Machine-learning estimates, not calculations

ML-r2SCAN run on CdTe in F-43m, Be interstitial in the +2 charge state, zinc-blende finished: activation energy for migration = 0.61 eV
estimated HSE06 run on ZnSe in F-43m, +2 state of the W_Zn-V_Zn pair, zinc-blende finished: hopping barrier for long-range diffusion = 2 eV
ML-predicted HSE06 run on 3C-SiC, Ta in interstitial configuration [+2] finished: energy barrier for diffusion (excluding formation) = 2.01 eV
estimated HSE06 run on La2O3 in P-3m1, migration of interstitial iodine, hexagonal, charge +1 finished: kinetic barrier to long-range diffusion = 1.05 eV
surrogate r2SCAN run on SnO in P4/nmm, Fe_i in the +2 charge state, tetragonal finished: activation energy for migration = 0.71 eV
ML-estimated r2SCAN run on fluorite CaF2, Br_int^-1 finished: long-range migration barrier = 1.34 eV
surrogate r2SCAN run on Si2N2O in Cmc21, interstitial B [+1], orthorhombic finished: hopping barrier for long-range diffusion = 1.64 eV
ML-estimated r2SCAN run on zinc-blende BAs, interstitial Ti atom [+2] finished: energy barrier for diffusion (excluding formation) = 2.64 eV